Machine-learning estimates, not calculations

compound	method	remark	work of separation [J/m²]
orthorhombic YGe3(010) deposited on C15 ScNi2(100)	ML-estimated r2SCAN+rVV10	-	3.12
orthorhombic Pb2OClF(010) deposited on cubic SrTiO3(100)	ML-estimated r2SCAN+rVV10	-	0.42
cubic CuBr(110) deposited on tetragonal AgInS2(110)	ML-estimated r2SCAN+rVV10	-	0.79
hexagonal LaZn5(10-10) deposited on tetragonal SrMoO4(101)	ML-estimated r2SCAN+rVV10	this method failed a lab check: work of separation	0.92
cubic FeNi3(111) deposited on rhombohedral AlF3(0001)	ML-estimated r2SCAN+rVV10	this method failed a lab check: work of separation	0.57
R-3m KLaO2(0001) on I-42d CuGaS2(110)	ML-estimated r2SCAN+rVV10	-	0.25
cubic PtAl(100) deposited on fcc Au(100)	ML-estimated r2SCAN+rVV10	-	2.47
rhombohedral RbLaSe2(0001) deposited on orthorhombic SrCaGe(100)	ML-estimated r2SCAN+rVV10	-	0.53